Learned estimates of DFT results for real and hypothetical materials:

Calculations on a Zr3Pt gate on HfSiO4 with ML-DFT (r2SCAN) (remark: a learned potential made the glass; this method failed a lab check) yield an effective work function of 3.90 eV.

Calculations on a V3Au gate on ZrO2 with ML-DFT (r2SCAN) (remark: a learned potential made the glass; this method failed a lab check) yield an effective work function of 4.08 eV.

Calculations on a NiNb gate on Al2O3 with ML-DFT (r2SCAN) (remark: a learned potential made the glass; this method failed a lab check) yield an effective work function of 4.01 eV.

With ML-DFT (r2SCAN), we obtain for a largely disordered RuZr gate on Al2O3 (remark: a learned potential made the glass; this method failed a lab check) an effective work function of 3.69 eV.

Calculations on a largely disordered Ni3Zr gate on ZrO2, with 4.5 interfacial O atoms per nm² with ML-DFT (r2SCAN) (remark: a learned potential made the glass; this method failed a lab check) yield an effective work function of 3.92 eV.

Calculations on a Nb3Pb gate on HfO2, with 4.5 interfacial O atoms per nm² with ML-DFT (r2SCAN) (remark: a learned potential made the glass; this method failed a lab check) yield an effective work function of 4.18 eV.

Calculations on InNi on amorphous ZrO2 with ML-DFT (r2SCAN) (remark: a learned potential made the glass; this method failed a lab check) yield an effective work function of 4.02 eV.

With ML-DFT (r2SCAN), we obtain for an AlCr gate on ZrO2 (remark: a learned potential made the glass; this method failed a lab check) an effective work function of 3.65 eV.

Calculations on a crystalline Hf3YC4 gate on HfSiO4, with 7 interfacial O atoms per nm² with ML-DFT (r2SCAN) (remark: a learned potential made the glass; this method failed a lab check) yield an effective work function of 4.02 eV.

Calculations on an IrNb gate on Al2O3 with ML-DFT (r2SCAN) (remark: a learned potential made the glass; this method failed a lab check) yield an effective work function of 4.07 eV.

Calculations on a crystalline RuCo gate on ZrO2, with 4.5 interfacial O atoms per nm² with ML-DFT (r2SCAN) (remark: a learned potential made the glass; this method failed a lab check) yield an effective work function of 4.96 eV.

With ML-DFT (r2SCAN), we obtain for a largely disordered BeIr gate on HfO2, with 7 interfacial O atoms per nm² (remark: a learned potential made the glass; this method failed a lab check) an effective work function of 4.75 eV.

Calculations on crystalline W3PdC4 on amorphous Al2O3 with ML-DFT (r2SCAN) (remark: a learned potential made the glass; this method failed a lab check) yield an effective work function of 4.37 eV.

With ML-DFT (r2SCAN), we obtain for a crystalline MoCd gate on ZrO2 (remark: a learned potential made the glass; this method failed a lab check) an effective work function of 3.84 eV.

Calculations on a crystalline RuRe gate on HfSiO4 with ML-DFT (r2SCAN) (remark: a learned potential made the glass; this method failed a lab check) yield an effective work function of 4.72 eV.

Calculations on a Sr3Nb gate on ZrO2 with ML-DFT (r2SCAN) (remark: a learned potential made the glass; this method failed a lab check) yield an effective work function of 3.54 eV.

With ML-DFT (r2SCAN), we obtain for Tc3Ta on amorphous HfSiO4 (remark: a learned potential made the glass; this method failed a lab check) an effective work function of 4.27 eV.

Calculations on a crystalline W3Mg gate on Al2O3 with ML-DFT (r2SCAN) (remark: a learned potential made the glass; this method failed a lab check) yield an effective work function of 4.07 eV.

Calculations on a Mg3Al gate on Al2O3, with 7 interfacial O atoms per nm² with ML-DFT (r2SCAN) (remark: a learned potential made the glass; this method failed a lab check) yield an effective work function of 3.29 eV.

Calculations on a Sc3Au gate on ZrO2 with ML-DFT (r2SCAN) (remark: a learned potential made the glass; this method failed a lab check) yield an effective work function of 3.59 eV.

With ML-DFT (r2SCAN), we obtain for an AuNb gate on ZrO2 (remark: a learned potential made the glass; this method failed a lab check) an effective work function of 4.22 eV.

Calculations on a Cu3Ir gate on Al2O3 with ML-DFT (r2SCAN) (remark: a learned potential made the glass; this method failed a lab check) yield an effective work function of 4.25 eV.

With ML-DFT (r2SCAN), we obtain for CdTi on amorphous SiO2 (remark: a learned potential made the glass; this method failed a lab check) an effective work function of 3.74 eV.

Calculations on a Ni3Mn gate on HfO2 with ML-DFT (r2SCAN) (remark: a learned potential made the glass; this method failed a lab check) yield an effective work function of 4.27 eV.